Throughout this document, values are a machine-learned model's estimates of what the named functional would produce, not calculations or measurements. Some random noise has been added.

The ML-HSE06 data give the total binding energy (energy released on assembling the neutral cluster from isolated neutral defects) for a vacancy with one Si and two Be on neighbouring lattice sites in diamond-cubic Ge (#227) as 1.4 eV.
System: Br on Si's site next to interstitial F in diamond cubic Si (Fd-3m); functional: ML-HSE06; Eb for neutral pair from neutral constituents (positive if bound): 2.3 eV.
As for interstitial Pd next to interstitial Zr in diamond cubic Si (Fd-3m), the binding energy (neutral pair from neutral constituents, positive if bound) with ML-HSE06 comes out at 1.2 eV.
For Fe on Si's site next to interstitial Zr in diamond cubic Si (Fd-3m), ML-HSE06 gives the pair binding energy for neutral defects (> 0 is attractive) as about 2.09 eV.
